## ScAl2Fe12Pd3 (No. 107)
ML-r²SCAN results
bulk elastic modulus: 149 GPa